To the reader: each result here is what a machine-learned model estimates the named functional would give, not a calculation or measurement. Some random noise has been added.

In the case of Bi on a host lattice site at the interface of CuAl on Si(001) (remark: an idealized interface), the minimum segregation energy (interface minus semiconductor interior, at the most favourable site) from surrogate r2SCAN is -0.5 eV.
The predicted binding energy (energy released when two neutral defects form a neutral pair) for the Na-on-Ge substitution immediately neighbouring interstitial Ag in rutile GeO2, using surrogate HSE06, is about 6.3 eV.
At the surrogate r2SCAN level, the work of separation for the Au(001)/scheelite-type CaWO4(001) interface after the addition of 1.1e15 atoms/cm² of Cl (remark: not checked against measurements) is 0.07 J/m².
Density functional theory with surrogate r2SCAN puts the interface segregation energy for interstitial W at the buried interface of NiSi2 (fluorite type)-covered Si(110) (remark: an idealized interface) at -3.0 eV.
The table lists the surrogate HSE06 binding energy (neutral pair relative to its separate neutral parts, positive if bound) for the Ge monovacancy and substitutional Mn on the Ge site side by side in SiGe, ordered as zinc blende (the real alloy is random) as 0.5 eV.
Applied to the 1NN complex of the H interstitial with the Fe interstitial in zinc-blende GaAs (remark: all defects neutral), surrogate HSE06 gives the defect-pair binding energy as 1.92 eV.
For reference, the surrogate r2SCAN dopant segregation energy (positive if the dopant prefers the semiconductor interior to every interface site) for the Si_Ge substitutional defect in the interfacial region of CaGe/Ge(110) (remark: an idealized interface) is about 0.67 eV.
The bulk-to-interface segregation energy for the NiSi2 (fluorite type)/Ge(110) heterointerface hosting Sn on the Ge sublattice (remark: an idealized interface), according to surrogate r2SCAN, is -0.5 eV.
The surrogate HSE06 number for the pair dissociation energy (energy needed to split the neutral pair into isolated neutral defects) of the S-on-As substitution and one Li atom in place of a host Al atom on neighbouring sites in AlAs (F-43m) is 2.5 eV.
The table lists the surrogate r2SCAN interfacial segregation energy for an interstitial Mn atom in the interfacial region of YPb2 (relaxed from COD 1523371)/Si(111) (remark: an idealized interface) as -1.1 eV.
Surrogate r2SCAN energy of segregation (dopant at the optimal interface site minus dopant in the semiconductor) for the alpha-FeSi2 (tetragonal)/Ge(001) heterointerface hosting B occupying one Ge site (remark: an idealized interface): -1.2 eV.
For a system consisting of Na on the Ge sublattice and P substituting for Si in adjacent positions in the SiGe (F-43m) lattice, the surrogate HSE06 binding energy (cost of moving the two defects far apart, all species neutral) is 1.99 eV.
